amorphous S77La23 oxide by an ML model of a learned potential → density 3.51 g/cm³
Zr8Ru2N5 (P-3m1), neutral N vacancy, N-rich by ML-DFT-r2SCAN → defect formation energy 3.66 eV
AlBi₂Cr₃O₁₂Y₂ (P6₃/mmc) by ML-DFT-r2SCAN → bulk modulus 172 GPa
AgInS₄Zn₂ (Pmn2₁), Li on the Zn site (LiZn) by an ML model of the study of a defect (r2SCAN, against HSE06's band edges) (remark: further charges may be stable) → defect's formation energy in mid-gap, under the growth that favours it 0.15 eV
CsNdHgSe3 (Cmcm), at 300 K by ML-r2SCAN+rVV10 → isotopically pure lattice thermal conductivity 0.84 W/(m K)
La2TeO6 (Pmn21), O vacancy, in the growth that favours it most by ML-r2SCAN with HSE06 band edges (remark: further charges may be stable) → formation energy with Fermi level in mid gap 1.19 eV
CaGa2As2 (P2/m), Ca vacancy, in the growth that favours it most by ML-r2SCAN with HSE06 band edges (remark: further charges may be stable) → formation energy with Fermi level in mid gap -0.13 eV
Ba₄Nd₄O₁₅PtZn₃(101̄2) (P6₃mc) by ML-DFT-r2SCAN → surface energy 1.18 J/m²
Cu (001) deposited on MgF₂ (100) by ML-r2SCAN+rVV10 with HSE06 band edges → electron barrier 2.56 eV
YCu₂/O-terminated diamond (110) Schottky contact by ML-r2SCAN with HSE06 band edges (remark: this method failed a lab check) → electron barrier 3.60 eV
junction between PbTiO₃ and K₀.₅Ag₀.₅TaO₃, (001) orientation, at the in-plane lattice constant of SrZr₀.₂₅Ti₀.₇₅O₃ by an ML model of a dielectric-dependent hybrid with spin–orbit coupling (remark: this method failed a lab check) → hole barrier from the first layer into the second 0.89 eV
AlGa₃N₄ (010) [wurtzite (11-20)] deposited on Al₄SiC₄ (101̄0) by ML-r2SCAN+rVV10 with HSE06 band edges → valence offset (film less substrate) -1.37 eV
monolayer PdSe2 on WSi2(110) by ML-r2SCAN+rVV10 with HSE06 band edges (remark: this method failed a lab check) → electron barrier 0.87 eV
Pm-3m Sr3BiN(100) on I-42m Cu2CdSiTe4(001) by ML-r2SCAN+rVV10 with HSE06 band edges → valence offset (film less substrate) 0.74 eV
tetragonal praseodymium oxybromide (#129), As on the Br site, in the growth limit that most favours this defect by ML-r2SCAN+rVV10 with HSE06 band edges (remark: further charges may be stable) → formation energy with Fermi level in mid gap 1.91 eV
Au₄NiPd₃ (I4/mmm) by ML-DFT-r2SCAN → shear modulus 39.6 GPa